Calculated results with some random noise added

- wurtzite GaN, Mn_Ga-Sc_Ga: approximate HSE06 binding energy (positive if they attract) (Mn_Ga(+2) + Sc_Ga(0) → Mn_Ga–Sc_Ga(+2)) 0.13 eV
- InGaZnO4 [P2/m], Ga on Zn's site next to Zn on Ga's site, an ordered alloy: approximate HSE06 binding energy (positive if they attract) (Ga_Zn(+1) + Zn_Ga(0) → Ga_Zn–Zn_Ga(+1)) 0.3 eV
- 4H-SiC, S_C-Sc_Si: approximate HSE06 binding energy (positive if they attract) (S_C(+2) + Sc_Si(-1) → S_C–Sc_Si(+1)) 1.48 eV
- β-Si3N4, C_Si-C_Si: approximate HSE06 binding energy (positive if they attract) (between neutral defects) -0.16 eV
- rutile GeO2, N_O-H_i: approximate HSE06 binding energy (positive if they attract) (N_O(-1) + H_i(+1) → N_O–H_i(0)) 1.97 eV
- zinc-blende AlAs [F-43m], vacancy of Al next to a vacancy of As: approximate HSE06 (remark: v_Al can rearrange into a lower defect) binding energy (positive if they attract) (v_Al(0) + v_As(+1) → v_Al–v_As(+1)) 2.26 eV
- ordered Hf0.5Zr0.5O2 [Pc], La_Hf-Y_Zr, an ordered alloy: approximate HSE06 binding energy (positive if they attract) (between neutral defects) 0.84 eV
- bixbyite Sc2O3, Al_Sc-F_O: approximate HSE06 binding energy (positive if they attract) (between neutral defects) 0.24 eV
- wurtzite ZnO, Al_Zn-Cl_O: approximate HSE06 binding energy (positive if they attract) (between neutral defects) -1.1 eV
- monoclinic ZrO2 [P2_1/c], Ga_Zr-Nb_Zr: approximate HSE06 (remark: the host may rearrange around Ga_Zr–Nb_Zr(+2); the host may rearrange around Ga_Zr(+1)) binding energy (positive if they attract) (Ga_Zr(+1) + Nb_Zr(+1) → Ga_Zr–Nb_Zr(+2)) -0.17 eV
- alpha-quartz SiO2, F_O-Hf_Si: approximate HSE06 binding energy (positive if they attract) (Fermi level at the valence band's top) 0.65 eV
- rutile (TiO2), Ga_Ti-Nb_Ti: approximate HSE06 (remark: sensitive to the host's soft mode) binding energy (positive if they attract) (Ga_Ti(-1) + Nb_Ti(0) → Ga_Ti–Nb_Ti(-1)) -0.05 eV
- 2H-AlN, Ca_Al-Li_Al: approximate HSE06 binding energy (positive if they attract) (Ca_Al(-1) + Li_Al(-2) → Ca_Al–Li_Al(-3)) -1.24 eV
- C [Fd-3m], S on C's site next to Si on C's site: approximate HSE06 binding energy (positive if they attract) (S_C(+1) + Si_C(0) → S_C–Si_C(+1)) -0.89 eV
- wurtzite BeO [P63mc], B on Be's site next to interstitial H: approximate HSE06 binding energy (positive if they attract) (B_Be(+1) + H_i(-1) → B_Be–H_i(0)) 1.61 eV
- monoclinic HfO2 [P21/c], Si on Hf's site next to interstitial O: approximate HSE06 (remark: some electrons of Si_Hf–O_i(-4) may be the host's own; Si_Hf–O_i(-4) may not be converged; some electrons of Si_Hf(-2) may be the host's own) binding energy (positive if they attract) (Si_Hf(-2) + O_i(-2) → Si_Hf–O_i(-4)) -0.12 eV
- CuAu-type In0.5Ga0.5As, Sn_In-Vac_In, an ordered alloy: approximate HSE06 (remark: Sn_In–v_In can rearrange into a lower defect; v_In can rearrange into a lower defect) binding energy (positive if they attract) (Sn_In(+1) + v_In(-2) → Sn_In–v_In(-1)) 0.3 eV
- corundum (Al2O3), Mg_Al-Vac_Al: approximate HSE06 (remark: Mg_Al–v_Al(-4) may not be converged; Mg_Al–v_Al can rearrange into a lower defect; v_Al can rearrange into a lower defect) binding energy (positive if they attract) (Fermi level at mid-gap) -0.94 eV
- bixbyite In2O3, Sn_In-H_i: approximate HSE06 binding energy (positive if they attract) (Sn_In(+1) + H_i(+1) → Sn_In–H_i(+2)) -0.37 eV
- c-BN, C_B-C_B: approximate HSE06 binding energy (positive if they attract) (C_B(-1) + C_B(+1) → C_B–C_B(0)) 1.2 eV
- hafnon (HfSiO4), N_O-Vac_O: approximate HSE06 binding energy (positive if they attract) (N_O(-1) + v_O(+2) → N_O–v_O(+1)) 1.37 eV
- ZB InP, H_i-H_i: approximate HSE06 binding energy (positive if they attract) (Fermi level at mid-gap) 0.59 eV
- Mg1 O1 [Fm-3m], F_O-Ti_Mg: approximate HSE06 binding energy (positive if they attract) (Fermi level at the valence band's top) -1.08 eV
- molybdenite (MoS2) [P6_3/mmc], N_S-Ti_Mo: approximate HSE06 binding energy (positive if they attract) (Fermi level at mid-gap) -0.18 eV
- sinoite (Si2N2O), F_O-O_N: approximate HSE06 binding energy (positive if they attract) (F_O(-1) + O_N(+1) → F_O–O_N(0)) 1.69 eV
- cubic ZnSe, Vac_Se-Vac_Zn: approximate HSE06 (remark: the host may rearrange around v_Se–v_Zn(+2)) binding energy (positive if they attract) (v_Se(+2) + v_Zn(0) → v_Se–v_Zn(+2)) 1.07 eV
- cubic GaAs, B_Ga-Vac_Ga: approximate HSE06 (remark: B_Ga–v_Ga can rearrange into a lower defect; v_Ga can rearrange into a lower defect) binding energy (positive if they attract) (Fermi level at the conduction band's bottom) -0.57 eV
- Cu2O [Pn-3m], vacancy of Cu next to a vacancy of O: approximate HSE06 binding energy (positive if they attract) (v_Cu(-1) + v_O(0) → v_Cu–v_O(-1)) -0.51 eV
- zinc-blende CdTe [F-43m], P_Te-P_Te: approximate HSE06 binding energy (positive if they attract) (Fermi level at the conduction band's bottom) -0.25 eV
- zinc-blende GaP [F-43m], Mg_Ga-S_P: approximate HSE06 binding energy (positive if they attract) (between neutral defects) 3.05 eV
- tetragonal SrTiO3 [I4/mcm], La on Sr's site next to Mg on Ti's site: approximate HSE06 (remark: sensitive to the host's soft mode; the perfect host can distort, which the reference lacks; the host may rearrange around Mg_Ti(0)) binding energy (positive if they attract) (between neutral defects) 2.28 eV
- Si-I, Al_Si-N_Si: approximate HSE06 binding energy (positive if they attract) (Fermi level at mid-gap) 1.5 eV